# Predictions of a model fitted to DFT for real and hypothetical materials

When amorphous Zr65Y35 oxide is calculated with ML-r2SCAN with HSE06's shift (remark: a learned potential made the glass; this method failed a lab check), the predicted Tauc gap is 5.18 eV. When the Fm-3m calcium fluoride (111)/P42/m Sm2Pd2O5(100) interface is calculated with ML-r2SCAN+rVV10 with HSE06 band edges (remark: 4f levels left out), the valence offset (film less substrate) is -4.02 eV. We ran ML-r2SCAN+rVV10 on a (1 2 1)-oriented surface of ordered HgSn0.5Ge0.5As2 in I-4, No. 82 and found that its surface energy is 0.62 J/m2. When W4Ta3Ni in Im-3m is calculated with ML-HSE06 hybrid DFT, the predicted band gap is 0.00 eV. When amorphous 81TiO2·19Sc2O3 is calculated with ML-r2SCAN meta-GGA (remark: a learned potential made the glass), the predicted gap with tail states is 2.95 eV. We ran ML-r2SCAN meta-GGA on YMoAlC in P2/c, No. 13 and found that its predicted band gap is 0.00 eV. We ran ML-r2SCAN meta-GGA on the (321) surface of Ti2Al in I4/mcm and found that its work function is 3.97 eV. We ran ML-r2SCAN+rVV10 on a (1 1 0)-oriented surface of Mg2O(CN2) in C2/m, No. 12 and found that its ionization potential is 5.60 eV. We ran ML-r2SCAN with HSE06 band edges on Y on Hf's site in MgHfN2 in I41/amd (in the growth that favours it most) (remark: further charges may be stable) and found that its formation energy with Fermi level in mid gap is 1.13 eV. We ran ML-r2SCAN+U on V_{O}^0 in Cu9WO11 in Pbam, No. 55 (O-rich regime) and found that its formation energy is 2.54 eV. When Cs4ZnP7Ru8 in P1, No. 1 is calculated with ML-r2SCAN meta-GGA, the bulk modulus is 47.3 GPa. We ran ML-r2SCAN meta-GGA on Ba4GdMo3O15 in I4cm, No. 108 (remark: without LO-TO splitting) and found that its highest zone-center phonon is 914 cm-1.